At the ML-r2SCAN+rVV10 level, ScZnSe₂ [Pmn2₁] shows a constant-volume specific heat capacity at 298 K of 0.354 J g⁻¹ K⁻¹.